According to ML-r²SCAN with hybrid band edges, amorphous Sc₀.₇Nb₀.₃O₁.₈/Ga₂AsSb (remark: a learned potential made the glass; this method failed a lab check) has an electron barrier of 1.76 eV.
At the ML-r²SCAN with hybrid band edges level, amorphous Ga₀.₅Si₀.₅O₁.₀₇N₀.₄₆/GaN (remark: a learned potential made the glass; this method failed a lab check) shows an electron barrier of 1.72 eV.
At the ML-r²SCAN with hybrid band edges level, amorphous Zr₀.₈Ca₀.₂O₁.₈/1L MoS₂ (remark: a learned potential made the glass; this method failed a lab check) shows an electron barrier of 2.51 eV.
According to ML-r²SCAN with hybrid band edges, amorphous Ta₀.₈P₀.₂O₁.₇/GaN (remark: a learned potential made the glass; this method failed a lab check) has an electron barrier of 1.41 eV.
According to ML-r²SCAN with hybrid band edges, amorphous Mg₀.₉Ta₀.₁O₀.₇N₀.₃/SiGe (remark: a learned potential made the glass; this method failed a lab check) has an electron barrier of 1.23 eV.
At the ML-r²SCAN with hybrid band edges level, amorphous Sn₀.₈La₀.₂O₁.₉/InP (remark: a learned potential made the glass; this method failed a lab check) shows an electron barrier of -0.13 eV.
According to ML-r²SCAN with hybrid band edges, amorphous La₂O₃/In₂AsP (remark: a learned potential made the glass; this method failed a lab check) has an electron barrier of 2.87 eV.
At the ML-r²SCAN with hybrid band edges level, amorphous Ge₀.₈Si₀.₂O₁.₄₅N₀.₃₆/1L MoTe₂ (remark: a learned potential made the glass; this method failed a lab check) shows an electron barrier of 0.36 eV.
According to ML-r²SCAN with hybrid band edges, amorphous Si₀.₇Be₀.₃O₁.₇/4H-SiC (remark: a learned potential made the glass; this method failed a lab check) has an electron barrier of 2.80 eV.
At the ML-r²SCAN with hybrid band edges level, amorphous Si₀.₆Ti₀.₄O₂/Ge (remark: a learned potential made the glass; this method failed a lab check) shows an electron barrier of 2.26 eV.
At the ML-r²SCAN with hybrid band edges level, amorphous Dy₀.₉Si₀.₁O₁.₅₅/1L MoS₂ (remark: a learned potential made the glass; this method failed a lab check; 4f levels left out) shows an electron barrier of 3.41 eV.
According to ML-r²SCAN with hybrid band edges, amorphous Zn₀.₆Ti₀.₄O₁.₄/Ge (remark: a learned potential made the glass; this method failed a lab check) has an electron barrier of 1.62 eV.
According to ML-r²SCAN with hybrid band edges, amorphous TaO₁.₈₂N₀.₄₅/GaN (remark: a learned potential made the glass; this method failed a lab check) has an electron barrier of 0.81 eV.
According to ML-r²SCAN with hybrid band edges, amorphous La₀.₇Hf₀.₃O₁.₆₅/4H-SiC (remark: a learned potential made the glass; this method failed a lab check) has an electron barrier of 0.38 eV.
According to ML-r²SCAN with hybrid band edges, amorphous B₂Se₃/GaN (remark: a learned potential made the glass; this method failed a lab check) has an electron barrier of 1.98 eV.
At the ML-r²SCAN with hybrid band edges level, amorphous Ge₀.₉Zr₀.₁O₂/GaN (remark: a learned potential made the glass; this method failed a lab check) shows an electron barrier of 1.11 eV.
At the ML-r²SCAN with hybrid band edges level, amorphous Ga₀.₅Si₀.₅O₀.₃₉N₀.₉₁/GaN (remark: a learned potential made the glass; this method failed a lab check) shows an electron barrier of 1.25 eV.
At the ML-r²SCAN with hybrid band edges level, amorphous In₀.₇Mg₀.₃O₁.₁₆N₀.₁₃/Si (remark: a learned potential made the glass; this method failed a lab check) shows an electron barrier of -1.11 eV.
At the ML-r²SCAN with hybrid band edges level, amorphous Zn₀.₈B₀.₂O₁.₁/1L MoSe₂ (remark: a learned potential made the glass; this method failed a lab check) shows an electron barrier of 0.61 eV.
At the ML-r²SCAN with hybrid band edges level, amorphous YLuO₃/1L MoSe₂ (remark: a learned potential made the glass; this method failed a lab check) shows an electron barrier of 2.96 eV.
According to ML-r²SCAN with hybrid band edges, amorphous Ta0.8B0.2O2.3 on Ge (remark: a learned potential made the glass; this method failed a lab check) has an electron barrier of 1.65 eV.
At the ML-r²SCAN with hybrid band edges, after melting in r²SCAN level, amorphous Y₂O₃/Si (remark: this method failed a lab check) shows an electron barrier of 1.56 eV.
According to ML-r²SCAN with hybrid band edges, amorphous Zr₀.₈Al₀.₂O₁.₉/AlGaAs₂ (remark: a learned potential made the glass; this method failed a lab check) has an electron barrier of 0.96 eV.
At the ML-r²SCAN with hybrid band edges level, amorphous TiO₁.₇₁N₀.₁₉/Ge₇Sn (remark: a learned potential made the glass; this method failed a lab check) shows an electron barrier of 1.29 eV.
According to ML-r²SCAN with hybrid band edges, amorphous Si₀.₆B₀.₄O₁.₈/Si₃Ge (remark: a learned potential made the glass; this method failed a lab check) has an electron barrier of 3.73 eV.
According to ML-r²SCAN with hybrid band edges, amorphous Dy₀.₅Mg₀.₅O₀.₉₁N₀.₂₃/GaAs (remark: a learned potential made the glass; this method failed a lab check; 4f levels left out) has an electron barrier of 1.32 eV.
According to ML-r²SCAN with hybrid band edges, amorphous Nb₀.₉Er₀.₁O₂.₄/GaN (remark: a learned potential made the glass; this method failed a lab check; 4f levels left out) has an electron barrier of 0.84 eV.
At the ML-r²SCAN with hybrid band edges level, amorphous Ga₀.₆Zr₀.₄O₁.₂₄N₀.₃₁/InP (remark: a learned potential made the glass; this method failed a lab check) shows an electron barrier of 1.52 eV.
At the ML-r²SCAN with hybrid band edges level, amorphous Ta₀.₉Zr₀.₁O₁.₄₉N₀.₆₄/4H-SiC (remark: a learned potential made the glass; this method failed a lab check) shows an electron barrier of -0.31 eV.
At the ML-r²SCAN with hybrid band edges level, amorphous Al₀.₉Ca₀.₁O₁.₄₅/Ga₂AsP (remark: a learned potential made the glass; this method failed a lab check) shows an electron barrier of 1.88 eV.
At the ML-r²SCAN with hybrid band edges level, amorphous Nd₀.₇B₀.₃O₁.₂₉N₀.₁₄/GaN (remark: a learned potential made the glass; this method failed a lab check; 4f levels left out) shows an electron barrier of 1.83 eV.
At the ML-r²SCAN with hybrid band edges level, amorphous Al₀.₉Ba₀.₁O₁.₄₅/Ge (remark: a learned potential made the glass; this method failed a lab check) shows an electron barrier of 2.84 eV.